Machine-learning estimates, not calculations

surrogate r2SCAN+rVV10 gives a TiSi₂(001) [Cmcm]/Rh(110) [Fm-3m] junction a work of separation of 4.9 J/m².

surrogate r2SCAN+rVV10 gives a FeCo(110) [Pm-3m]/Mo₅Si₃(110) [I4/mcm] junction a work of separation of 4.5 J/m².

surrogate r2SCAN+rVV10 gives Fm-3m InTe(100) on Pm-3m VTc(111) a work of separation of 2.5 J/m².

surrogate r2SCAN+rVV10 gives Cm InGa3N4(010) [wurtzite (11-20)] on R-3m RbErO2(0001) a work of separation of 0.5 J/m².